# ML estimates for known or invented materials (not calculations)

* Cd0.8125Mg0.1875S0.375Se0.625/Hg0.0625Zn0.375Mg0.5625Se0.8125Te0.1875 heterojunction grown on InP(001): ML-HSE06+SOC (remark: this method failed a lab check) barrier height for holes going from Cd0.8125Mg0.1875S0.375Se0.625 to Hg0.0625Zn0.375Mg0.5625Se0.8125Te0.1875 -0.27 eV
* Si37O35 (P3m1, #156): ML-r²SCAN compression modulus 76 GPa
* ZnHfN2 (Pca2_1, #29), neutral nitrogen vacancy defect, N-rich: ML-r²SCAN E_form 3.65 eV
* a-SiAlYON (18.3 at.% Si, 13.7 at.% Al, 9.6 at.% Y, 32.1 at.% O and 26.3 at.% N): ML-r2SCAN+rVV10 (remark: a learned potential made the glass) formation energy per atom (E_form) -2.37 eV atom⁻¹
* Y8Sn5S (I-4, #82): ML-r²SCAN formation energy -1.03 eV atom⁻¹
* MgBeS2 (Pca2_1, #29): ML-r²SCAN εs 7.3
* double-layer SrHI: ML-r2SCAN+rVV10 (remark: this method failed a lab check) work of adhesion (Wad) 0.251 J/m²
* K2Se3 (Immm, #71): ML-HSE predicted energy gap 1.41 eV